Surrogate-model predictions

Q: What does surrogate r2SCAN+rVV10 give for the NiB (010)/SrZn2As2 (10-11) interface (remark: this method failed a lab check: work of separation)?
A: The separation work is 1.07 J m-2.

Q: What does surrogate r2SCAN+rVV10 give for Fm-3m Al(110) on P63/mmc Pt2Si3(0001)?
A: The separation work is 2.64 J m-2.

Q: What does surrogate r2SCAN+rVV10 give for the Ga (010)/SrHfO3 (001) (orthorhombic perovskite type) interface (remark: this method failed a lab check: a work of adhesion's change between two substrates)?
A: The ideal work of separation (W_sep) is 1.18 J m-2.

Task: estimate the surrogate r2SCAN+rVV10 result for the Pt (111)/Hf5Ge3 (10-10) interface.
Answer: separation work 5.49 J m-2

Task: estimate the surrogate r2SCAN+rVV10 result for the Cu (111)/Co-ended CoSi (111) (FeSi type) interface (remark: this method has passed no lab check, and failed one on pairs that react).
Answer: ideal work of separation (W_sep) 2.92 J m-2

Task: estimate the surrogate r2SCAN+rVV10 result for Ce(001) on Ta2O5(110) (B-type pentoxide structure) (remark: this method failed a lab check: a work of adhesion's change between two substrates).
Answer: ideal work of separation (W_sep) 2.3 J m-2

Q: What does surrogate r2SCAN+rVV10 give for the Sr (111)/TiSi2 (111) (C49 structure) interface (remark: this method has passed no lab check, and failed one on pairs that react)?
A: The ideal work of separation (W_sep) is 1.73 J m-2.

Q: What does surrogate r2SCAN+rVV10 give for the Ir3Si4 (100)/MgO (100) interface (remark: this method failed a lab check: work of separation)?
A: The separation work is 1.03 J m-2.

Q: What does surrogate r2SCAN+rVV10 give for the SrTiO3 (100)/GaSb (100) interface?
A: The separation work is 0.87 J m-2.

Q: What does surrogate r2SCAN+rVV10 give for I41md NbAs(001) on Fm-3m Rh(111)?
A: The separation work is 5.64 J m-2.

Task: estimate the surrogate r2SCAN+rVV10 result for the Pt3Si (11-1)/BeSiN2 (100) interface (remark: this method failed a lab check: work of separation).
Answer: separation work 3.14 J m-2

Q: What does surrogate r2SCAN+rVV10 give for the RuAl (110)/Nb2C (01−11) (anti-CdI2 type) interface (remark: this method has passed no lab check, and failed one on pairs that react)?
A: The ideal work of separation (W_sep) is 4.18 J m-2.